Estimated by a model fitted to DFT

crystal & functional & remark & work of separation [J/m²] \\
\hline
CuInS2 (101)/ZnSnP2 (101) interface & ML-predicted r2SCAN+rVV10 & - & 1.2 \\
OsB2 (210)–Cu (001) interface & ML-predicted r2SCAN+rVV10 & this method has passed no lab check, and failed one on pairs that react & 3.2 \\
MgI2 (0001)/Bi2O2Te (112) interface & ML-predicted r2SCAN+rVV10 & - & 0.2 \\
P4/mmm CuAu(001) on Im-3m Na(110) & ML-predicted r2SCAN+rVV10 & - & 1.6 \\
HfN (100)/Nb3Pt (100) interface & ML-predicted r2SCAN+rVV10 & - & 3.3 \\
Os(0001) on LaGaO3(100) (orthorhombic perovskite structure) & ML-predicted r2SCAN+rVV10 & this method failed a lab check: a work of adhesion's change between two substrates & 1.6 \\
SrBi2O4 (100)/Ba3MgNb2O9 (01-11) interface & ML-predicted r2SCAN+rVV10 & - & 0.7 \\
TaNi2 (001)/Y2BiO2 (101) interface & ML-predicted r2SCAN+rVV10 & - & 2 \\